Estimates, from a fitted model

ML-estimated Debye temperature [K]:
Eu0.96Mo3.6Cr0.4Sb11.94: 250
Co3Ba: 200
NbZrN: 430
Ru0.9Mn0.1As2: 430
Ir2Mn3O7: 380
LaCRh: 270
Ru0.95Fe0.05: 530
ZnSe3N: 190
Nb2In0.74Sn0.26C: 400
LaFePO0.95F0.05: 360
FeEuC2: 370
Ca0.73Sr0.27Pd3P: 240
AgLuAs2: 240
Pb1.9Bi0.1Pd: 160
CoBaNdO4: 370
GaSn2Ti5 (I4/mcm, #140): 370
Nd2SnNi5O10: 450
CsAs3C9: 250
Zn36Ge5Ni8 (P-43m, #215): 330
PdTe0.63Ge0.37 (P63/mmc, #194): 190
SnCu2Mo: 270
SrSiPt3: 230
Ni5Mg2Tm: 360
LaNi2P0.4Ge1.6: 330